Estimates from a network trained on simulations for possibly hypothetical materials (not simulated directly):

With ML-r²SCAN, we obtain for amorphous SiO2/HfO2 with an oxide layer of 50% Nb and 50% Sc (remark: a learned potential made the glass; this method failed a lab check; the HfO2 is largely crystalline) a threshold shift of -0.11 V.
Calculations on amorphous SiO2/HfO2 with an oxide layer of 75% Rb and 25% U with ML-r²SCAN (remark: a learned potential made the glass; this method failed a lab check; the HfO2 is largely crystalline) yield a threshold shift of -1.34 V.